The following values are all machine-learning estimates of the named functional's results, rather than calculations or measurements. Some random noise has been added.

Estimated HSE06 | Ge containing a single W interstitial attached to the dopant-decorated vacancy Sb3V | capture energy (drop in energy on adding one neutral interstitial to the neutral cluster) | 1.93 eV
Estimated HSE06 neutral-pair binding energy (positive when the pair is more stable than its separate neutral parts) for a complex of an extra Li atom between lattice sites and the Pd interstitial at nearest-neighbour separation in silicon: 1.0 eV.
Q: What is the estimated HSE06 pairing energy (isolated neutral defects minus neutral pair, positive if bound) for S occupying one Ge site with substitutional Hf on the Ge site as its nearest neighbour in SiGe? A: 0.8 eV.
For Ge with the Zn_Ge substitutional defect sitting right next to one Ag atom in place of a host Ge atom, we find the estimated HSE06 pair dissociation energy (energy needed to split the neutral pair into isolated neutral defects) to be about 0.7 eV.
Applied to the S2V cluster in Ge with an extra Zr atom between lattice sites attached, estimated HSE06 gives the attachment energy (one extra neutral interstitial joining a neutral cluster, positive if bound) as about 3.12 eV.
Note that the estimated HSE06 overall binding energy for a vacant site bordered by two Te and one Al in substitutional positions in Si (Fd-3m) (remark: all defects neutral) is 7.0 eV.
Based on estimated HSE06, the binding energy (cost of moving the two defects far apart, all species neutral) for the Cl_i defect directly beside the B interstitial in Ge (Fd-3m) is estimated at 1.5 eV.
In the estimated HSE06 description of a vacancy with two Te on neighbouring lattice sites in Si (Fd-3m) with F at an interstitial site attached (remark: all defects neutral), the interstitial trapping energy is 2.80 eV.
The neutral binding energy (referenced to the two isolated neutral defects, positive if pairing is favoured) for an extra Hf atom between lattice sites paired with interstitial vanadium at nearest-neighbour distance in SiGe, ordered as zinc blende (the real alloy is random), according to estimated HSE06, is 1.6 eV.
Property: binding energy (drop in energy from two distant neutral defects to one neutral pair); system: the nearest-neighbour pair of one O atom in place of a host Si atom and an interstitial Cr atom in SiGe, ordered as zinc blende (the real alloy is random); estimated HSE06 value: 2.31 eV.
The neutral-interstitial binding energy for the vacancy-dopant cluster Al2V in Si (Fd-3m) after capturing an interstitial Co atom, according to estimated HSE06, is about 2.09 eV.
Density functional theory with estimated HSE06 puts the pair dissociation energy (energy needed to split the neutral pair into isolated neutral defects) for Hf at an interstitial site directly beside vanadium occupying one Ge site in SiGe at 1.8 eV.
Question: For a complex of an extra Ru atom between lattice sites and substitutional Nb on the Si site at nearest-neighbour separation in silicon (remark: all defects neutral), what is the defect-pair binding energy in estimated HSE06? Answer: 1.1 eV.
Modelling the Sc_i defect and a single Pt interstitial on neighbouring sites in SiGe with estimated HSE06, one finds that the pair binding strength (energy by which the neutral pair lies below its separate neutral constituents) is 0.8 eV.
Method: estimated HSE06; property: pair dissociation energy (energy needed to split the neutral pair into isolated neutral defects); structure: an extra W atom between lattice sites and an interstitial Ru atom in adjacent positions in the SiGe lattice; value: about 1.2 eV.
Estimated HSE06 puts the defect-defect binding energy for silicon containing an interstitial Al atom and a single Mn interstitial as nearest neighbours (remark: all defects neutral) at 1.2 eV.
